Estimates for ideal, clean interfaces

Task: estimate the ML-predicted r2SCAN+rVV10 result for Rh(111) on LaGaO3(120) (orthorhombic perovskite structure) (remark: this method failed a lab check: a work of adhesion's change between two substrates).
Answer: work of separation (WoS) 1.7 J/m2

Q: What does ML-predicted r2SCAN+rVV10 give for orthorhombic zirconium monosilicide (001) on hexagonal potassium arsenide (0001) (remark: this method failed a lab check: work of separation)?
A: The work of interfacial separation is 0.9 J/m2.

Q: What does ML-predicted r2SCAN+rVV10 give for cubic HoTl(110) on tetragonal silver aluminum telluride (110) (remark: this method failed a lab check: work of separation)?
A: The work of interfacial separation is 1.2 J/m2.

Q: What does ML-predicted r2SCAN+rVV10 give for I4/mmm TiGa3(112) on Fd-3m LaNi2(110)?
A: The work of interfacial separation is 2.8 J/m2.

Task: estimate the ML-predicted r2SCAN+rVV10 result for Cmcm Nb2B3(111) on Pnma GeSe(100) (remark: this method failed a lab check: work of separation).
Answer: work of interfacial separation 1.4 J/m2

Task: estimate the ML-predicted r2SCAN+rVV10 result for cubic ScRh<sub>3</sub>(111) on cubic TiIr<sub>3</sub>(111).
Answer: work of interfacial separation 5.4 J/m2

Q: What does ML-predicted r2SCAN+rVV10 give for tetragonal protactinium(110) on tetragonal nickel fluoride (101) (remark: this method failed a lab check: work of separation)?
A: The work of interfacial separation is 1.7 J/m2.

Q: What does ML-predicted r2SCAN+rVV10 give for tetragonal pentaniobium trisilicide (100) on cubic tantalum carbide (100)?
A: The work of interfacial separation is 3 J/m2.

Q: What does ML-predicted r2SCAN+rVV10 give for cubic aluminum(110) on hexagonal AuSn(10-11)?
A: The work of interfacial separation is 1.9 J/m2.

Q: What does ML-predicted r2SCAN+rVV10 give for monoclinic cobalt monogermanide (001) on cubic lithium(100)?
A: The work of interfacial separation is 2.4 J/m2.

Task: estimate the ML-predicted r2SCAN+rVV10 result for orthorhombic palladium monogermanide (011) on hexagonal zinc(0001).
Answer: work of interfacial separation 1.5 J/m2

Task: estimate the ML-predicted r2SCAN+rVV10 result for cubic SrMg(111) on cubic erbium antimonide (100).
Answer: work of interfacial separation 1.2 J/m2

Q: What does ML-predicted r2SCAN+rVV10 give for P2/c Lu2WO6(001) on Fm-3m LiBr(110)?
A: The work of interfacial separation is 1.1 J/m2.

Q: What does ML-predicted r2SCAN+rVV10 give for cubic BaMoO<sub>3</sub>(100) on hexagonal magnesium(0001)?
A: The work of interfacial separation is 1.4 J/m2.

Q: What does ML-predicted r2SCAN+rVV10 give for hexagonal magnesium(10-10) on cubic lanthanum nitride (100) (remark: this method failed a lab check: work of separation)?
A: The work of interfacial separation is 0.9 J/m2.

Q: What does ML-predicted r2SCAN+rVV10 give for orthorhombic Ir<sub>2</sub>Si(001) on tetragonal niobium arsenide (001)?
A: The work of interfacial separation is 4.5 J/m2.

Task: estimate the ML-predicted r2SCAN+rVV10 result for hexagonal zirconium diboride (0001) on cubic LaRh<sub>2</sub>(110).
Answer: work of interfacial separation 5 J/m2

Q: What does ML-predicted r2SCAN+rVV10 give for tetragonal AgLaOS(001) on tetragonal Cu<sub>2</sub>HgSiTe<sub>4</sub>(001)?
A: The work of interfacial separation is 1 J/m2.

Task: estimate the ML-predicted r2SCAN+rVV10 result for tetragonal iron trigallide (101) on cubic gallium antimonide (110).
Answer: work of interfacial separation 1.8 J/m2

Q: What does ML-predicted r2SCAN+rVV10 give for cubic HfMo<sub>2</sub>(110) on hexagonal Hf<sub>5</sub>Si<sub>3</sub>(10-10)?
A: The work of interfacial separation is 5.6 J/m2.

Task: estimate the ML-predicted r2SCAN+rVV10 result for hexagonal Nb<sub>5</sub>N<sub>6</sub>(10-10) on cubic silver(100).
Answer: work of interfacial separation 2.2 J/m2

Task: estimate the ML-predicted r2SCAN+rVV10 result for orthorhombic ruthenium diboride (001) on trigonal BaMg<sub>2</sub>As<sub>2</sub>(10-11) (remark: this method failed a lab check: work of separation).
Answer: work of interfacial separation 1.9 J/m2

Task: estimate the ML-predicted r2SCAN+rVV10 result for tungsten(110) [Im-3m] on hexagonal LaGa<sub>2</sub>(10-12).
Answer: work of interfacial separation 3.2 J/m2

Q: What does ML-predicted r2SCAN+rVV10 give for cubic YNi<sub>2</sub>(110) on rhombohedral aluminum fluoride (10-14) (remark: this method failed a lab check: work of separation)?
A: The work of interfacial separation is 1.4 J/m2.